ML estimates for real and hypothetical materials:

| formula | symmetry | theory | ε(0) |
|---|---|---|---|
| N$_2$P$_2$S$_2$Sn | P$\bar{1}$, triclinic | ML-r²SCAN and r²SCAN+rVV10 | 19 |
| S$_4$SrY$_2$ | Pbca, orthorhombic | ML-DFT (r2SCAN) | 15 |
| Ca5Pb2SnCl16 | Cm | ML-HSEsol | 13 |
| BaCuGdSTe$_2$ | Cmcm, orthorhombic | ML-r²SCAN and r²SCAN+rVV10 | 15 |
| As$_3$F$_{11}$O$_9$Rb$_8$Y$_2$ | P$\bar{1}$, triclinic | ML-DFT (r2SCAN) | 8 |
| Be$_3$GeO$_9$Si$_2$ | Pnma, orthorhombic | ML-DFT (r2SCAN) | 5.9 |
| HK$_2$LuO$_3$Se$_2$Zr | R3m, rhombohedral | ML-r²SCAN and HSE06 | 13 |
| Na3SrNb3Fe5O16 | Pnma | ML-r²SCAN+U, with HSE06's ε∞ | 30 |